ML-r2SCAN predicts that orthorhombic K₂LiVO₄ (Cmm2, orthorhombic) has an ε_s of 7.

ML-HSE06 gives tetragonal ZnBi₂O₄ (P4₂/mbc, tetragonal) an ion-clamped dielectric constant of 4.5.